Learned estimates of DFT results (not simulated directly)

Task: estimate the ML-r2SCAN+rVV10 result for Y4AsS3 (I4/mmm, no. 139).
Answer: plasma frequency 5.6 eV

Task: estimate the ML-r²SCAN result for Sr3RuPd2 (Cmmm).
Answer: plasma frequency 2.9 eV